Crystal; Space group; System; Method; E_surf [J m⁻²]
LaCuAs2; P4/nmm; (001) face; ML-r2SCAN meta-GGA; 1.05
Zn7Tm8GeP8Se8; P1; (001) face; ML-r2SCAN meta-GGA; 0.58
K2Ce2PuS6; C2/m; (111) surface; ML-r2SCAN+rVV10; 0.49
Mo3NiB3; Cmcm; (100) surface; ML-r2SCAN meta-GGA; 3.55
Sr3Ta2Se8; R-3m; (10-11) face; ML-r2SCAN+rVV10; 0.36
ordered Sr2Co2As0.5P0.5; Pmn2_1; (010) face; ML-r2SCAN meta-GGA; 0.54
Pt2NiGe; I4/mcm; (001) face; ML-r2SCAN meta-GGA; 1.82
BaSrBNbO6; F-43m; (111) face; ML-r2SCAN meta-GGA; 1.09
Rb2SbS4; P2_1/c; (010) face; ML-r2SCAN+rVV10; 0.28
Sc3As2S; Immm; (105) face; ML-r2SCAN+rVV10; 0.98
Hf5TiN5; C2/m; (010) face; ML-r2SCAN meta-GGA; 1.62
Hf4Mn4In2Cu2Ir3; C2/c; (101) surface; ML-r2SCAN meta-GGA; 1.91
Cu2AgSn; P6_3/mmc; (11-20) face; ML-r2SCAN meta-GGA; 0.91
Cs5OsTa4OF29; P1; (112) face; ML-r2SCAN+rVV10; 0.16
lithium bicarbonate (LiHCO3); P2_1/c; (102) face; ML-r2SCAN+D4; 0.35
ZrMo5N4; C2/m; (001) surface; ML-r2SCAN meta-GGA; 2.35